formula, functional, remark, threshold shift [V]
"SiO2/HfO2 (amorphous, oxide dipole layer with B/Tm = 50/50)", ML-DFT-r2SCAN, a learned potential made the glass; this method failed a lab check; the HfO2 is largely crystalline, -0.191
"SiO2/HfO2 (amorphous, oxide dipole layer with Ba/Ho = 50/50)", ML-DFT-r2SCAN, a learned potential made the glass; this method failed a lab check; the HfO2 is largely crystalline, -0.921
"SiO2/HfO2 (amorphous, oxide dipole layer with Al/Sn = 75/25)", ML-DFT-r2SCAN, a learned potential made the glass; this method failed a lab check; the HfO2 is largely crystalline, 0.088
amorphous SiO2/HfO2 with an oxide layer of 75% Ag and 25% Ba, ML-DFT-r2SCAN, a learned potential made the glass; this method failed a lab check; the HfO2 is largely crystalline, -1.099
amorphous SiO2/HfO2 with an oxide layer of 50% Cs and 50% Sr, ML-DFT-r2SCAN, a learned potential made the glass; this method failed a lab check; the HfO2 is largely crystalline, -1.793
amorphous SiO2/HfO2 with an oxide layer of 75% Bi and 25% Sn, ML-DFT-r2SCAN, a learned potential made the glass; this method failed a lab check; the HfO2 is largely crystalline, -0.538
"SiO2/HfO2 (amorphous, oxide dipole layer with Sc/Sr = 75/25)", ML-DFT-r2SCAN, a learned potential made the glass; this method failed a lab check; the HfO2 is largely crystalline, -0.453
amorphous SiO2/HfO2 with an oxide layer of 75% Tb and 25% Ca, ML-DFT-r2SCAN, a learned potential made the glass; this method failed a lab check; the HfO2 is largely crystalline, -0.559
"amorphous SiO2/HfO2 with an oxide layer of 50% Hg and 50% Zr, at 3.6×10¹⁴ cations/cm²", ML-DFT-r2SCAN, a learned potential made the glass; this method failed a lab check; the HfO2 is largely crystalline, -0.564
"SiO2/HfO2 (amorphous, oxide dipole layer with Ga/Ba = 75/25)", ML-DFT-r2SCAN, a learned potential made the glass; this method failed a lab check; the HfO2 is largely crystalline, -0.409
amorphous SiO2–HfO2 dielectric stack incorporating an interlayer of cerium oxide, ML-DFT-r2SCAN, a learned potential made the glass; this method failed a lab check; the HfO2 is largely crystalline, -0.486
"SiO2/HfO2 (amorphous, oxide dipole layer with Ca/La = 50/50)", ML-DFT-r2SCAN, a learned potential made the glass; this method failed a lab check; the HfO2 is largely crystalline, -0.789
amorphous SiO2/HfO2 with an oxide layer of 50% Al and 50% Ge, ML-DFT-r2SCAN, a learned potential made the glass; this method failed a lab check; the HfO2 is largely crystalline, 0.121
"SiO2/HfO2 (amorphous, oxide dipole layer with B/Eu = 50/50)", ML-DFT-r2SCAN, a learned potential made the glass; this method failed a lab check; the HfO2 is largely crystalline, -0.340
"SiO2/HfO2 (amorphous, oxide dipole layer with V/Te = 75/25)", ML-DFT-r2SCAN, a learned potential made the glass; this method failed a lab check; the HfO2 is largely crystalline, -0.474
amorphous SiO2/HfO2 with an oxide layer of 75% Lu and 25% Hg, ML-DFT-r2SCAN, a learned potential made the glass; this method failed a lab check; the HfO2 is largely crystalline, -0.539
"amorphous SiO2/HfO2 interface with 10.9×10¹⁴ cations per cm² (50% In, 50% Po) added as an oxide layer", ML-DFT-r2SCAN, a learned potential made the glass; this method failed a lab check; the HfO2 is largely crystalline, -0.579
"SiO2/HfO2 (amorphous, oxide dipole layer with Rb/Ti = 50/50)", ML-DFT-r2SCAN, a learned potential made the glass; this method failed a lab check; the HfO2 is largely crystalline, -1.126
"SiO2/HfO2 (amorphous, oxide dipole layer with Li/Mg = 50/50)", ML-DFT-r2SCAN, a learned potential made the glass; this method failed a lab check; the HfO2 is largely crystalline, -0.658
a-SiO2/a-HfO2 interface with GeO_x interlayer (Ge dose 10.9×10¹⁴ cm⁻²), ML-DFT-r2SCAN, a learned potential made the glass; this method failed a lab check; the HfO2 is largely crystalline, -0.060
"SiO2/HfO2 (amorphous, oxide dipole layer with Ga/Sc = 50/50)", ML-DFT-r2SCAN, a learned potential made the glass; this method failed a lab check; the HfO2 is largely crystalline, -0.034
"SiO2/HfO2 (amorphous, oxide dipole layer with Ge/Nb = 75/25)", ML-DFT-r2SCAN, a learned potential made the glass; this method failed a lab check; the HfO2 is largely crystalline, -0.105
"SiO2/HfO2 (amorphous, oxide dipole layer with Dy/Te = 50/50)", ML-DFT-r2SCAN, a learned potential made the glass; this method failed a lab check; the HfO2 is largely crystalline, -0.483
"SiO2/HfO2 (amorphous, oxide dipole layer with Ag/Sr = 75/25)", ML-DFT-r2SCAN, a learned potential made the glass; this method failed a lab check; the HfO2 is largely crystalline, -1.058
"SiO2/HfO2 (amorphous, oxide dipole layer with Ce/La = 50/50)", ML-DFT-r2SCAN, a learned potential made the glass; this method failed a lab check; the HfO2 is largely crystalline, -0.541
amorphous SiO2–HfO2 dielectric stack incorporating an interlayer of thulium oxide, ML-DFT-r2SCAN, a learned potential made the glass; this method failed a lab check; the HfO2 is largely crystalline, -0.244
"SiO2/HfO2 (amorphous, oxide dipole layer with B/Ta = 50/50)", ML-DFT-r2SCAN, a learned potential made the glass; this method failed a lab check; the HfO2 is largely crystalline, -0.218
"SiO2/HfO2 (amorphous, oxide dipole layer with Gd/Lu = 50/50)", ML-DFT-r2SCAN, a learned potential made the glass; this method failed a lab check; the HfO2 is largely crystalline, -0.345
amorphous SiO2/HfO2 with an oxide layer of 50% P and 50% Ta, ML-DFT-r2SCAN, a learned potential made the glass; this method failed a lab check; the HfO2 is largely crystalline, -0.416
amorphous SiO2–HfO2 dielectric stack incorporating an interlayer of thallium oxide, ML-DFT-r2SCAN, a learned potential made the glass; this method failed a lab check; the HfO2 is largely crystalline, -1.157
"amorphous SiO2/HfO2 interface with 3.6×10¹⁴ cations per cm² (50% Ba, 50% La) added as an oxide layer", ML-DFT-r2SCAN, a learned potential made the glass; this method failed a lab check; the HfO2 is largely crystalline, -1.063
"SiO2/HfO2 (amorphous, oxide dipole layer with In/Mo = 75/25)", ML-DFT-r2SCAN, a learned potential made the glass; this method failed a lab check; the HfO2 is largely crystalline, -0.157